A fitted model's guesses.

CuW2O7 (P2/c) was studied in ML-r2SCAN+U+rVV10, where its FM stabilisation energy against the most favourable competing order equals -4 meV per magnetic atom.

Within ML-r2SCAN meta-GGA, Zr$_{2}$VSe$_{4}$ (#12) is found to have a FM stabilisation energy against the most favourable competing order of -22 meV per magnetic atom.